# Neural-network predictions for possibly hypothetical materials (not first-principles results)

Calculations on orthorhombic V$_{3}$MoCd$_{4}$ in No. 47 with ML-r²SCAN yield a plasma energy of 2.8 eV.
With ML-r²SCAN+rVV10, we obtain for monoclinic Ho$_{2}$BC in No. 12 a plasma energy of 2.8 eV.
With ML-r²SCAN, we obtain for cubic La$_{2}$Pt$_{9}$B$_{16}$ in No. 217 a plasma energy of 2.5 eV.
Calculations on monoclinic TaNb$_{2}$Te$_{5}$ in No. 12 with ML-r²SCAN+rVV10 yield a plasma energy of 1.7 eV.
Calculations on rhombohedral Cu$_{3}$SiNi$_{6}$Pt$_{7}$ in No. 166 with ML-r²SCAN, from the Fermi surface yield an average plasma frequency of 4.7 eV.
Calculations on orthorhombic La$_{2}$Pt$_{3}$As in No. 69 with ML-r²SCAN yield a plasma energy of 2.2 eV.
With ML-r²SCAN, we obtain for orthorhombic ZrCu$_{4}$Si$_{5}$Mo$_{5}$ in No. 63 a plasma energy of 2.2 eV.
Calculations on cubic LaBa$_{3}$ in No. 223 with ML-r²SCAN yield a plasma energy of 1.7 eV.